Neural-network predictions

According to ML-hybrid DFT (HSE06), Hf6TiHgO17 (P63) has an estimated band gap of 2.22 eV.
According to ML-hybrid DFT (HSE06), Rb2LiMnCl6 (P-3m1) has an estimated band gap of 0.09 eV.
According to ML-hybrid DFT (HSE06), Co₉Fe₇ (Pm3̄m) has an estimated band gap of 0.00 eV.
According to ML-hybrid DFT (HSE06), Ga₂YAmCd₂O₈ (Pc) has an estimated band gap of 2.40 eV.
According to ML-hybrid DFT (HSE06), Rb₂SiP₂ (Ibam) has an estimated band gap of 2.02 eV.
At the ML-HSE06+D3 level, SnSe15O32 (Cm) shows an estimated band gap of 4.36 eV.
At the ML-hybrid DFT (HSE06) level, Cd₂Na₃Cl₇ (Cmc2₁) shows an estimated band gap of 4.68 eV.
At the ML-hybrid DFT (HSE06) level, Al₂Ba₄Ge₂O₁₁ (I4/mmm) shows an estimated band gap of 2.90 eV.
According to ML-hybrid DFT (HSE06), SnIn₂LiBr₅ (Cmc2₁) has an estimated band gap of 2.39 eV.
At the ML-hybrid DFT (HSE06) level, Cu₆HfY (Pmm2) shows an estimated band gap of 0.00 eV.
At the ML-GW (G0W0@r²SCAN) level, Nb₂MgCa₃O₉ (P3̄m1) shows an estimated band gap of 4.91 eV.
According to ML-hybrid DFT (HSE06), Li₂Rb₂TeSe (P4mm) has an estimated band gap of 3.13 eV.
At the ML-hybrid DFT (HSE06) level, AuTaNa₃K₅S₇ (P2₁/m) shows an estimated band gap of 3.19 eV.
According to ML-hybrid DFT (HSE06), CoLaO₃ (Pnma) has an estimated band gap of 2.60 eV.
At the ML-hybrid DFT (HSE06) level, In₂Ta₂U₃As₆O₃₀ (P1̄) shows an estimated band gap of 2.93 eV.
At the ML-DD-RSH-CAM with spin-orbit coupling level, Cu₃Bi₂Cs₃S₆ (C2/m) shows an estimated band gap of 1.84 eV.